Calculated results with some random noise added

According to approximate HSE06, a vacant O site paired with the N-on-O substitution at nearest-neighbour distance in m-HfO2 (remark: at or just beyond a band edge in HSE06) has a transition level above valence band (-2/-3) of 5.91 eV.